Estimated by a model fitted to DFT

* AuSn4(010)/Ni5Ge3(100) interface: ML-predicted r2SCAN+rVV10 ideal work of separation (W_sep) 2.46 J/m²
* CuAu(101)/IrO2(110) interface: ML-predicted r2SCAN+rVV10 ideal work of separation (W_sep) 1.9 J/m²
* Ru5Si3(100)/ZrSiSe(001) interface: ML-predicted r2SCAN+rVV10 ideal work of separation (W_sep) 1.55 J/m²
* Pm-3m Ni3Ge(110) on Pm-3n W(110): ML-predicted r2SCAN+rVV10 ideal work of separation (W_sep) 5.73 J/m²
* Nb4N5(001)/RuSb2(101) interface: ML-predicted r2SCAN+rVV10 (remark: this method failed a lab check: work of separation) ideal work of separation (W_sep) 1.55 J/m²
* P-4m2 InGaSb2(112) [zincblende (110)] on Pm-3m Na3OCl(110): ML-predicted r2SCAN+rVV10 ideal work of separation (W_sep) 0.96 J/m²
* VB(010)/MnPt(101) interface: ML-predicted r2SCAN+rVV10 ideal work of separation (W_sep) 4.52 J/m²
* WSi2(110)/Pb(111) interface: ML-predicted r2SCAN+rVV10 ideal work of separation (W_sep) 1.7 J/m²
* α-W(110)/Li2Te(110) interface: ML-predicted r2SCAN+rVV10 (remark: this method failed a lab check: work of separation) ideal work of separation (W_sep) 1.39 J/m²
* NdCd(100)/Au(111) interface: ML-predicted r2SCAN+rVV10 ideal work of separation (W_sep) 3.14 J/m²
* Fm-3m Pt(100) on Fm-3m Au(110): ML-predicted r2SCAN+rVV10 ideal work of separation (W_sep) 3.3 J/m²
* LuN(100)/LaN(100) interface: ML-predicted r2SCAN+rVV10 ideal work of separation (W_sep) 0.87 J/m²